Values estimated by a neural network for possibly hypothetical materials (not calculations)

- ScTiN<sub>2</sub> (space group Fd-3m): ML-r2SCAN bulk elastic modulus 254 GPa
- junction between KTaO<sub>3</sub> and AgNbO<sub>3</sub>, pseudomorphic on CaZr<sub>0.5</sub>Ge<sub>0.5</sub>O<sub>3</sub>(001): an ML model of a dielectric-dependent hybrid + SOC (remark: this method failed a lab check) CBO (AgNbO<sub>3</sub> relative to KTaO<sub>3</sub>) -0.60 eV
- SrCo<sub>2</sub>Ni<sub>5</sub>Ge<sub>8</sub>B (space group I4mm): ML-r2SCAN enthalpy of formation -0.21 eV per atom
- junction between PbTiO<sub>3</sub> and BaTiO<sub>3</sub>, pseudomorphic on SrZrO<sub>3</sub>(001): an ML model of a dielectric-dependent hybrid + SOC (remark: this method failed a lab check) CBO (BaTiO<sub>3</sub> relative to PbTiO<sub>3</sub>) 0.02 eV
- (001)-oriented Sc<sub>2</sub>ZnCrGaO<sub>7</sub> surface (space group P-1): ML-r2SCAN+U ionization potential (IP) 5.66 eV
- ErSi on O-terminated diamond(110): ML-r2SCAN with HSE06 band edges (remark: this method failed a lab check; 4f levels left out) Schottky barrier height for electrons 2.61 eV
- BiSe2 (space group Pa-3): ML-r2SCAN estimated band gap 0.03 eV
- (112)-oriented CsGd<sub>2</sub>S<sub>3</sub> surface (space group Immm): ML-r2SCAN surface formation energy 0.49 J/m²
- a-In<sub>2</sub>O<sub>3</sub>-SnO<sub>2</sub>-MgO-SiO<sub>2</sub> (molar ratio 52.7:21.4:18.3:7.6): ML-r2SCAN+rVV10 (remark: a learned potential made the glass) density (d) 6.32 g/cm³
- Cc Cu2GeS3(010) on F-43m ZnTe(110): ML-r2SCAN+rVV10 with HSE06 band edges VBO (Cu<sub>2</sub>GeS<sub>3</sub> relative to ZnTe) 0.05 eV
- amorphous Ni<sub>41</sub>Ca<sub>36</sub>Zr<sub>23</sub> alloy: ML-r2SCAN (remark: a learned potential made the glass) density (d) 4.27 g/cm³
- (210)-oriented CuAlTeSe surface (space group P222<sub>1</sub>): an ML model of the study of adsorption in HSE06 (starting from r2SCAN+rVV10's structures) E<sub>ads</sub>(H) from HSE06 0.22 eV